Machine-learning estimates, not calculations

{"compound": "alpha-gallium nitride", "system": "pair made of a B substitutional on Ga and a B substitutional on Ga", "method": "ML-HSE06", "remark": "shallow levels aren't counted", "transition level above valence band (+1/0) [eV]": 0.6}
{"compound": "periclase (magnesium oxide)", "system": "pair made of a H interstitial and a N interstitial", "method": "ML-estimated HSE06", "remark": "shallow levels aren't counted", "transition level above valence band (+3/+2) [eV]": 0.46}
{"compound": "monoclinic hafnium oxide", "system": "pair made of a Ti substitutional on Hf and a Mn interstitial", "method": "ML-estimated HSE06", "remark": "shallow levels aren't counted", "transition level above valence band (+3/+2) [eV]": 2.15}
{"compound": "monoclinic zirconia", "system": "pair made of a Te substitutional on O and a N interstitial", "method": "estimated HSE06", "remark": "shallow levels aren't counted", "transition level above valence band (-1/-2) [eV]": 3.73}
{"compound": "zincblende boron nitride", "system": "pair made of a vacant N site and a Cu interstitial", "method": "ML-estimated HSE06", "binding energy (positive if they attract) (v_N(-1) + Cu_i(0) → v_N–Cu_i(-1)) [eV]": 4.83}
{"compound": "cuprite cuprous oxide", "system": "Sb_i migration, 5+ charge state", "method": "ML-estimated r2SCAN", "migration barrier [eV]": 1.48}
{"compound": "rutile titanium dioxide", "space_group": "P4_2/mnm", "system": "pair made of a Hf substitutional on Ti and a La substitutional on Ti", "method": "estimated HSE06", "remark": "shallow levels aren't counted", "transition level above valence band (0/-1) [eV]": 0.49}
{"compound": "bixbyite indium oxide", "space_group": "Ia-3", "system": "pair made of a S substitutional on O and a vacant In site", "method": "ML-predicted HSE06", "binding energy (positive if they attract) (S_O(0) + v_In(-1) → S_O–v_In(-1)) [eV]": 3.19}
{"compound": "zincblende zinc sulfide", "system": "Sb_i migration, 1- charge state", "method": "surrogate HSE06", "migration barrier [eV]": 0.86}
{"compound": "α-quartz silica", "system": "I–vacancy pair moving on the O sublattice, 1+ charge state", "method": "ML-predicted r2SCAN", "migration barrier [eV]": 4.37}
{"compound": "wurtzite aluminum nitride", "system": "pair made of a Fe substitutional on Al and a Li substitutional on Al", "method": "estimated HSE06", "binding energy (positive if they attract) (Fe_Al(0) + Li_Al(-1) → Fe_Al–Li_Al(-1)) [eV]": 0.36}
{"compound": "tetragonal hafnium silicate", "space_group": "I4_1/amd", "system": "pair made of a Ti substitutional on Hf and a Zr substitutional on Hf", "method": "estimated HSE06", "remark": "shallow levels aren't counted", "transition level below conduction band (0/-1) [eV]": 3.49}
{"compound": "β-gallium oxide", "space_group": "C2/m", "system": "pair made of a Ta substitutional on Ga and a native Ga interstitial", "method": "estimated HSE06", "remark": "shallow levels aren't counted", "transition level above valence band (+3/+1) [eV]": 3.52}
{"compound": "diamond-cubic silicon", "system": "Ta_i migration, 1- charge state", "method": "ML-predicted HSE06", "migration barrier [eV]": 2.03}
{"compound": "3C-SiC", "space_group": "F-43m", "system": "N on C's site next to Te on Si's site", "method": "ML-predicted HSE06", "binding energy (positive if they attract) (Fermi level at mid-gap) [eV]": -1.57}
{"compound": "cubic Y2O3", "space_group": "Ia-3", "system": "B on Y's site next to interstitial Cu", "method": "ML-HSE06", "binding energy (positive if they attract) (B_Y(-1) + Cu_i(-1) → B_Y–Cu_i(-2)) [eV]": 1.57}
{"compound": "diamond-cubic germanium", "space_group": "Fd-3m", "system": "pair made of substitutional P and a Na interstitial", "method": "surrogate HSE06", "remark": "shallow levels aren't counted", "transition level above valence band (+2/0) [eV]": 0.52}
{"compound": "2H-tungsten diselenide", "space_group": "P6_3/mmc", "system": "pair made of a F substitutional on Se and a Be interstitial", "method": "surrogate HSE06", "remark": "shallow levels aren't counted", "transition level above valence band (+1/0) [eV]": 1.25}
{"compound": "2H-tungsten disulfide", "system": "pair made of a Sr substitutional on W and a Zr substitutional on W", "method": "ML-predicted HSE06", "binding energy (positive if they attract) (Fermi level at the conduction band's bottom) [eV]": -1.26}
{"compound": "wurtzite BeO", "space_group": "P63mc", "system": "C on O's site next to interstitial Na", "method": "ML-HSE06", "remark": "shallow levels aren't counted", "transition level above valence band (0/-1) [eV]": 4.09}
{"compound": "zinc-blende InP", "space_group": "F-43m", "system": "As on In's site next to Mg on In's site", "method": "surrogate HSE06", "binding energy (positive if they attract) (Fermi level at the valence band's top) [eV]": 0.6}
{"compound": "ZB gallium arsenide", "system": "pair made of a Be substitutional on Ga and a Cr interstitial", "method": "surrogate HSE06", "remark": "shallow levels aren't counted", "transition level above valence band (+1/0) [eV]": 0.47}
{"compound": "zincblende cadmium telluride", "system": "Ge–vacancy pair moving on the Cd sublattice, 2- charge state", "method": "ML-predicted r2SCAN", "migration barrier [eV]": 1.61}
{"compound": "Y3Al5O12", "space_group": "Ia-3d", "system": "S migration by the vacancy mechanism, garnet, on O's site, paired with a vacancy of O, charge +2", "method": "ML-r2SCAN", "migration barrier [eV]": 1.81}